# Approximate values from a learned model for known or invented materials (not calculations)

Au<sub>12</sub>Ca<sub>4</sub>Co<sub>3</sub>In<sub>6</sub>Sc<sub>2</sub> (F-43m) / ML-DFT (r2SCAN) / bulk resistivity at room temperature: 55 μΩ·cm
PbSe<sub>6</sub>Sr<sub>2</sub>Ti (Fm-3m) / ML-r2SCAN+U / shear modulus: 22 GPa
C<sub>6</sub>H<sub>4</sub>BrCu<sub>2</sub>N<sub>5</sub> (Cc) / ML-r2SCAN+rVV10 / hole effective mass m<sub>h</sub>*: 8 m_0
Ag<sub>3</sub>CeTe<sub>3</sub> (I4mm) / ML-r2SCAN+rVV10 / effective mass of electrons: 2.2 m_0
Mg(ClO<sub>3</sub>)<sub>2</sub>·6H<sub>2</sub>O (P2<sub>1</sub>/c) / ML-hybrid DFT (HSE06) / estimated E<sub>g</sub>: 7.0 eV
AgAs<sub>2</sub>Ga<sub>3</sub>Se<sub>2</sub> (P-4m2), magnesium at the gallium position, in the growth that favours it most / ML-r2SCAN with HSE06 band edges (remark: further charges may be stable) / defect formation energy E^f for a mid-gap Fermi level: 0.9 eV
Te<sub>37.6</sub>Ba<sub>3.3</sub>O<sub>20.1</sub>N<sub>39</sub> glass / ML-r2SCAN with HSE06's shift (remark: a learned potential made the glass; this method failed a lab check) / estimated Tauc gap energy E<sub>T</sub>: 2.3 eV
Y3Al2PdIn3 (I4/mmm) / ML-DFT (r2SCAN) / shear modulus: 49 GPa
Si<sub>17.8</sub>Ti<sub>10.6</sub>Sc<sub>5.8</sub>O<sub>65.7</sub> glass / an ML model of a learned potential / specific mass: 2.9 g/cm^3
amorphous Al67Y33 oxide / ML-r2SCAN+rVV10 (remark: a learned potential made the glass) / elastic modulus: 129 GPa
Ba<sub>2</sub>LaNd<sub>3</sub>O<sub>24</sub>Sr<sub>4</sub>Zr<sub>6</sub>(103) slab (P-1) / ML-DFT (r2SCAN) / surface energy γ: 1.2 J/m2
Mg<sub>3</sub>Ba electrode on a-HfO<sub>2</sub> / ML-DFT (r2SCAN) (remark: a learned potential made the glass) / unrelaxed work of separation: 1.9 J/m2
rhombohedral ZnGeO<sub>3</sub>(0001) on tetragonal MgF<sub>2</sub>(110) / ML-r2SCAN+rVV10 with HSE06 band edges / VBO (ZnGeO<sub>3</sub> − MgF<sub>2</sub>): 3.6 eV
InAs<sub>0.0625</sub>P<sub>0.9375</sub>/In<sub>0.875</sub>Ga<sub>0.125</sub>P interface (substrate: GaAs(001)) / ML-HSE06 with spin–orbit coupling (remark: this method failed a lab check) / CBO (In<sub>0.875</sub>Ga<sub>0.125</sub>P − InAs<sub>0.0625</sub>P<sub>0.9375</sub>): 0.1 eV
Si<sub>15.3</sub>La<sub>8.3</sub>Hf<sub>6.6</sub>Ti<sub>4.5</sub>O<sub>65.3</sub> glass / ML-r2SCAN with HSE06's shift (remark: a learned potential made the glass; this method failed a lab check) / estimated Tauc gap energy E<sub>T</sub>: 4.6 eV
In<sub>3</sub>Mg<sub>6</sub>N<sub>6</sub>PSb<sub>2</sub> (I-42d) / ML-DFT (r2SCAN) / r2SCAN high-frequency relative permittivity: 10